These calculated values have been blurred a little, so none is exact.

This section concerns substitutional Pb on Ge or Si sites at the Si/Si₀.₇₅Ge₀.₂₅(001) heterointerface (1.66×10¹⁴ per cm²) (remark: the alloy is an ordered stand-in), whose relative energy ΔE at the substitutional Ge site in the third atomic layer of Si₀.₇₅Ge₀.₂₅ (main interface site taken as zero) in approximate r2SCAN is about 0.07 eV.
For the chlorine-sodium pair (Cl_O–Na_Cu) in cuprite red copper oxide (remark: Cl_O–Na_Cu(-1) has rearranged away from the named sites), we find the approximate r2SCAN metastable transition level ε(-/0) measured from the VBM to be about -0.17 eV.
For the niobium-oxygen pair (Nb_Zr–Oᵢ) in monoclinic zirconium(IV) oxide (P2₁/c, #14) (remark: Nb_Zr–O_i(-3) is lower with its parts further apart; the host may rearrange around Nb_Zr–O_i(-3)), the transition level ε(3-/2-) measured from the VBM at the approximate r2SCAN level of theory is 3.8 eV.
For a system consisting of S in place of P at the interface of In0.5Al0.5P on In0.5Ga0.5P(001) (0.78×10¹⁴ per cm²), the approximate r2SCAN segregation energy from bulk In₀.₅Ga₀.₅P is 0.02 eV.
The short answer is that the approximate r²SCAN+rVV10 with HSE06 band edges valence band offset Ev(BeS) − Ev(SiO₂) for the F-43m BeS(110)/P4₁2₁2 SiO₂(100) heterojunction is 1.5 eV.
Within the approximate r2SCAN approximation, the E_seg (from bulk Ge) for substitutional C on the Ge site at the GaAs/Ge(110) interface (0.73×10¹⁴ per cm²) takes the value -0.20 eV.
Next is a P6₃/mmc Ru(10-11)/6H SiC(10-10) stack (remark: this method failed a lab check: a barrier's change between two metals on one substrate), where approximate r²SCAN+rVV10 with HSE06 band edges puts the Schottky barrier to the valence band at about 1.3 eV.
In this work, the segregation energy from bulk AlN for O in place of N at the interface of AlN on GaN(0001) (0.71×10¹⁴ per cm²) at the approximate r2SCAN level is -0.01 eV.
If approximate r²SCAN+rVV10 with HSE06 band edges is used for a bilayer with GaGeTe on top of In2Se3-oct (remark: unreliable, as it has next to no gap), the resulting conduction band offset Ec(GaGeTe) − Ec(In₂Se₃-oct) is 1.23 eV.
Note that the approximate HSE06 metastable transition level ε(3-/2-) measured down from the CBM for the calcium-magnesium pair (Ca_Zr–Mg_Zr) in m-zirconium(IV) oxide (remark: the host may rearrange around Ca_Zr–Mg_Zr(-2)) is 2.64 eV.
Approximate HSE06 E_bind for F_O⁺ + N_O⁻ → (F_O–N_O)⁰ (positive if bound) for F on O's site next to N on O's site in β-Ga2O3 (C2/m): about 0.63 eV.
Property: valence band offset Ev(PtSTe) − Ev(WSTe); system: WSTe on PtSTe (remark: this method failed a lab check: barrier for holes); approximate r²SCAN+rVV10 with HSE06 band edges value: about -0.4 eV.
We consider Cr on AlGaAs2(110) (remark: this method failed a lab check: a barrier's change between two contacts on one III–V crystal; this method failed a lab check: a barrier's change between two nitrides or other such compounds on Si or Ge), for which the approximate r²SCAN with HSE06 band edges Schottky barrier to the valence band is about 1.52 eV.
